{"formula": "monoclinic NbFe₂Si₆W", "sg": "C2/c, #15", "xc": "ML-r2SCAN", "estimated bandgap energy [eV]": 0.00}
{"formula": "Zn2WO4", "sg": "C2/c", "xc": "ML-r2SCAN+U", "estimated bandgap energy [eV]": 1.32}
{"formula": "CsMg5", "sg": "P6/mmm", "xc": "ML-r2SCAN", "estimated bandgap energy [eV]": 0.00}
{"formula": "tetragonal Ni₅Zn₃", "sg": "P4/mmm, #123", "case": "single Zn ↔ Ni site swap, charge: 0", "xc": "ML-r2SCAN", "swap energy ΔE_swap for two nearby atoms [eV]": 0.05}